ML-r2SCAN+U gives SiTc2GeO8 (C2) a m_e* (DOS) of 5.2 m0.